Surrogate-model predictions

Formula	Functional	Remark	Interfacial work of separation [J/m^2]
monoclinic cobalt monogermanide (110) on top of hexagonal holmium (0001)	surrogate r2SCAN+rVV10	-	3.62
Pm-3m FeCo(110) on Fm-3m SrS(100)	surrogate r2SCAN+rVV10	this method failed a lab check: work of separation	1.01
monoclinic CuAl (10-1) on top of orthorhombic distrontium silicide (010)	surrogate r2SCAN+rVV10	this method failed a lab check: work of separation	2.15
cubic ZrMo2 (111) on top of cubic ScAuSn (100)	surrogate r2SCAN+rVV10	this method failed a lab check: work of separation	3.54
rhombohedral diyttrium carbide (0001) on top of orthorhombic BaPdS2 (110)	surrogate r2SCAN+rVV10	this method failed a lab check: work of separation	2.94
rhombohedral Pd20Te7 (11-20) on top of hexagonal thallium indium disulfide (0001)	surrogate r2SCAN+rVV10	this method failed a lab check: work of separation	0.94
cubic calcium (110) on top of hexagonal potassium arsenide (0001)	surrogate r2SCAN+rVV10	this method failed a lab check: work of separation	0.62
cubic MgPd (110) on top of rhombohedral NaHoS2 (10-14)	surrogate r2SCAN+rVV10	this method failed a lab check: work of separation	0.95
interface between Cu3Au (111) and sodium tantalate (010) (orthorhombic perovskite type)	surrogate r2SCAN+rVV10	this method failed a lab check: a work of adhesion's change between two substrates	0.61
cubic LaNi2 (111) on top of cubic ZrRu (111)	surrogate r2SCAN+rVV10	-	3.22
cubic trimolybdenum silicide (100) on top of tetragonal tantalum arsenide (001)	surrogate r2SCAN+rVV10	-	5.55
cubic cobalt aluminide (110) on top of hexagonal molybdenum phosphide (10-10)	surrogate r2SCAN+rVV10	-	3.13
orthorhombic Ta5B6 (010) on top of titanium disilicide (010) [Cmcm]	surrogate r2SCAN+rVV10	-	4.47
β-Co (110) on top of tetragonal TiGa3 (101)	surrogate r2SCAN+rVV10	-	4.19
cubic Pd3Sn (111) on top of NaCl-type erbium arsenide (100)	surrogate r2SCAN+rVV10	-	1.83
tetragonal TiAlN2 (001) [rock salt (100)] on top of monoclinic niobium diarsenide (20-1)	surrogate r2SCAN+rVV10	-	1.89
Pm-3m NbIr3(111) on P63mc AlN(11-20)	surrogate r2SCAN+rVV10	this method failed a lab check: work of separation	2.88
face-centered cubic nickel (100) on top of orthorhombic LaRh (010)	surrogate r2SCAN+rVV10	-	2.85
cubic zinc sulfide (110) on top of orthorhombic platinum dioxide (010)	surrogate r2SCAN+rVV10	-	1.03
orthorhombic Pd7Se4 (110) on top of scheelite-type SrZnF4 (101)	surrogate r2SCAN+rVV10	this method failed a lab check: work of separation	0.67
body-centered cubic niobium (110) on top of orthorhombic Cu3AsS4 (110)	surrogate r2SCAN+rVV10	this method failed a lab check: work of separation	3.27
interface between silver (001) and vanadium nitride (110) (rock salt type)	surrogate r2SCAN+rVV10	this method has passed no lab check, and failed one on pairs that react	1.97
cubic copper tantalum selenide (110) on top of spinel zinc chromite (110)	surrogate r2SCAN+rVV10	-	1.31
orthorhombic CaAg (001) on top of tetragonal AgIn5Se8 (001)	surrogate r2SCAN+rVV10	this method failed a lab check: work of separation	1.53
I4/mcm Ta2B(001) on P63/mmc CuScO2(11-22)	surrogate r2SCAN+rVV10	this method failed a lab check: work of separation	2.98
orthorhombic chromium monoboride (010) on top of rhombohedral PtTe (0001)	surrogate r2SCAN+rVV10	-	2.31
hexagonal hafnium (10-10) on top of tetragonal Nb5Se4 (100)	surrogate r2SCAN+rVV10	-	1.84
cubic ruthenium aluminide (110) on top of β-Co (100)	surrogate r2SCAN+rVV10	-	4.57
cubic iron (111) on top of orthorhombic iron diselenide (010)	surrogate r2SCAN+rVV10	this method failed a lab check: work of separation	2.26
P-31c Ti3O(10-11) on I-42d ZnGeP2(110)	surrogate r2SCAN+rVV10	this method failed a lab check: work of separation	3.21
face-centered cubic silver (110) on top of tetragonal zirconium trialuminide (001)	surrogate r2SCAN+rVV10	-	2.37
P63/mmc Ru(10-10) on R-3m SrUO4(01-12)	surrogate r2SCAN+rVV10	this method failed a lab check: work of separation	1.77